Estimated by a model fitted to DFT

[estimated HSE06] HfZrO4 (Pc), Sc on Hf's site next to W on Hf's site, an ordered alloy (remark: shallow levels aren't counted): ε(0/-1) referenced to the valence band edge = 3.66 eV
[estimated HSE06] wurtzite AlN, arsenic at a nitrogen site paired with the aluminum vacancy (remark: shallow levels aren't counted): ε(+4/+3) referenced to the valence band edge = 0.33 eV
[ML-HSE06] hexagonal GaN, Cr atom at an interstitial site beside a P atom occupying a N site (remark: shallow levels aren't counted): position of the +1/0 level above the VBM = 2.74 eV
[surrogate HSE06] monoclinic HfO2, substitutional W on the Hf site and a single Mo atom replacing Hf on neighbouring sites (remark: shallow levels aren't counted): +2/+1 thermodynamic level (from VBM) = 3.11 eV
[estimated HSE06] α-quartz SiO2, N substituting for O in the first coordination shell of Y on the Si sublattice (remark: shallow levels aren't counted): transition level for -1/-2 relative to the VBM = 5.33 eV
[ML-HSE06] bixbyite In2O3 (Ia-3), Ca on In's site next to Na on In's site (remark: shallow levels aren't counted): ε(0/-1) − E_V = 1.16 eV
[estimated HSE06] cubic GaAs, Re_Ga substitutional defect and a vacancy on the As sublattice on neighbouring sites (remark: shallow levels aren't counted): E(+1/0) − E_VBM = 0.62 eV
[estimated HSE06] fluorite CeO2, interstitial Be adjacent to substitutional Mg on the Ce site (remark: shallow levels aren't counted): transition level above valence band (+2/0) = 0.78 eV
[surrogate HSE06] sapphire (Al2O3), Cu at an interstitial site adjacent to Cl substituting for O (remark: shallow levels aren't counted): position of the 0/-2 level above the VBM = 8 eV
[surrogate HSE06] zinc-blende GaP (F-43m), nearest-neighbor pair of an extra, interstitial Cu atom and interstitial Cu (remark: shallow levels aren't counted): ε(+2/0) − E_V = 1.37 eV
[ML-estimated HSE06] quartz-type GeO2, complex of N at an interstitial site and Ca on the Ge sublattice at nearest-neighbour separation (remark: shallow levels aren't counted): -2/-3 thermodynamic level (from VBM) = 5.09 eV
[ML-HSE06] rhombohedral LaAlO3, nearest-neighbor pair of a Mo atom occupying an Al site and a Ca atom occupying a La site (remark: shallow levels aren't counted): location of ε(+2/+1) above the valence band edge = 2.48 eV
[surrogate HSE06] MgO (Fm-3m), Sc_Mg substitutional defect directly beside a single C interstitial (remark: shallow levels aren't counted): transition level above valence band (0/-1) = 4.63 eV
[ML-HSE06] diamond, interstitial Cr next to interstitial Fe (remark: shallow levels aren't counted): transition level above valence band (+2/+1) = 2.3 eV
[ML-estimated HSE06] InGaZnO4 (P2/m), first-neighbour pair formed by the W_Ga substitutional defect and W at a site normally held by In, an ordered alloy (remark: shallow levels aren't counted): location of ε(+4/+3) above the valence band edge = 2.04 eV
[surrogate HSE06] β-Ga2O3, first-neighbour pair formed by Cu at an interstitial site and As substituting for Ga (remark: shallow levels aren't counted): thermodynamic +1/-1 level above the valence band = 4.04 eV
[ML-HSE06] hexagonal La2O3, C at a site normally held by La with a single C atom replacing La as its nearest neighbour (remark: shallow levels aren't counted): transition level above valence band (+3/+2) = 0.75 eV